Calculated results with some random noise added

Within approximate HSE, In on Hf's site next to Si on Hf's site in monoclinic HfO2 in P21/c is found to have an E_bind (energy released on pairing) for Fermi energy at mid-gap of 0.45 eV.